Surrogate-model predictions

anatase TiO2, iodine replacing oxygen complexed with an interstitial potassium atom by ML-predicted DFT-HSE06 → binding energy (positive if they attract) (Fermi level at mid-gap) -0.11 eV
3C-SiC, arsenic replacing silicon complexed with chlorine replacing carbon by ML-estimated DFT-HSE06 → binding energy (positive if they attract) (between neutral defects) 0.91 eV
rhombohedral LaAlO3, Au(i) migration, singly positive by ML-predicted DFT-r2SCAN → migration barrier 1.21 eV
wurtzite AlN (P6_3mc), manganese replacing aluminum complexed with a vacant nitrogen site by ML-predicted DFT-HSE06 (remark: shallow levels aren't counted) → transition level above valence band (+3/+2) 0.49 eV
diamond cubic Si (Fd-3m), Pt on Si's site next to interstitial Cl by estimated DFT-HSE06 → binding energy (positive if they attract) (Pt_Si(0) + Cl_i(+1) → Pt_Si–Cl_i(+1)) 0.96 eV
zincblende GaAs, Cr(i) migration, net charge 0 by ML-predicted DFT-HSE06 → migration barrier 0.59 eV
rutile SnO2 (P42/mnm), Be on Sn's site next to interstitial C by surrogate DFT-HSE06 → binding energy (positive if they attract) (Fermi level at the conduction band's bottom) 3.27 eV
hexagonal La2O3, I(i) migration, singly positive by ML-predicted DFT-r2SCAN → migration barrier 0.94 eV
CuAu-type In0.5Ga0.5As, copper replacing indium complexed with sodium replacing gallium, ordered mixed crystal by ML-DFT-HSE06 → binding energy (positive if they attract) (Cu_In(0) + Na_Ga(0) → Cu_In–Na_Ga(0)) 0.67 eV
MgO (Fm-3m), Zr on Mg's site next to interstitial Fe by ML-estimated DFT-HSE06 (remark: shallow levels aren't counted) → transition level below conduction band (+2/+1) 2.06 eV
wurtzite BeO (P6_3mc), gallium replacing oxygen complexed with lanthanum replacing beryllium by ML-predicted DFT-HSE06 (remark: shallow levels aren't counted) → transition level above valence band (+2/+1) 2.98 eV
sphalerite-type CdTe, bromine replacing tellurium complexed with a vacant tellurium site by estimated DFT-HSE06 (remark: shallow levels aren't counted) → transition level above valence band (+3/+1) 0.81 eV